ML-r²SCAN with HSE06's shift predicts that glassy Al0.9Si0.05Ca0.05O1.5 (remark: a learned potential made the glass; this method failed a lab check) has an estimated Tauc bandgap Eg of 5.63 eV.

ML-r²SCAN+rVV10 predicts that the TaN(100)/WSi2N4 monolayer contact has an unrelaxed W_sep of 0.76 J/m^2.

ML-r²SCAN+rVV10 gives tetragonal Rb5CsO2Se (P4/mmm) an electron effective mass m* of 0.44 m₀.

ML-r²SCAN+rVV10 predicts that Th2H2TeS2 (R-3m) has a bulk elastic modulus of 46.3 GPa.

ML-r²SCAN with HSE06 band edges gives Mg on Sc's site in YSc3S6 (P21/m) (remark: further charges may be stable) a trap level Et − Ev (0/-) of 0.03 eV.

ML-r²SCAN+D3 gives amorphous Ge50As21Si6S23 (remark: a learned potential made the glass) an energy of formation of -0.06 eV per atom.

ML-DFT (r2SCAN) predicts that the HfO2–largely disordered PtY interface, with 2 interfacial O atoms per nm² (remark: a learned potential made the glass) has a rigid work of separation of 3.81 J/m^2.

ML-DFT (r2SCAN) predicts that the (02-21) surface of Hf2CuAl3 (R-3m) has a γ_surf of 2.00 J/m^2.

ML-DFT (r2SCAN) predicts that amorphous Si86Mg14 oxide (remark: a learned potential made the glass) has an energy of formation of -2.90 eV per atom.

ML-DFT (r2SCAN) gives Ca6Y3VNi15Sn4 (C2/m) a G-modulus of 38.8 GPa.

ML-r²SCAN+rVV10 predicts that tetragonal AgInBi2 (P4/mmm) has an E_form of 0.12 eV per atom.

ML-DFT (r2SCAN) gives monoclinic K3Na3Ce2F14 (C2/m) an effective mass of holes of 16.9 m₀.

ML-DFT (r2SCAN) gives amorphous SiO2/HfO2 with an oxide layer of V, at 3.6×10¹⁴ cations/cm² (remark: a learned potential made the glass; this method failed a lab check; the HfO2 is largely crystalline) a shift in threshold voltage of -0.233 V.

ML-DFT (r2SCAN) predicts that the ZrO2–TiZr interface (remark: a learned potential made the glass; this method failed a lab check) has a metal gate effective work function of 3.73 eV.

ML-DFT (r2SCAN) gives the ZrO2–largely disordered La3Cr interface, with 4.5 interfacial O atoms per nm² (remark: a learned potential made the glass) a rigid work of separation of 4.26 J/m^2.

ML-DFT (r2SCAN) predicts that the (110) face of tetragonal FeGa2 (I4/mmm) has an adsorption energy of CO calculated with the r²SCAN functional of -1.54 eV.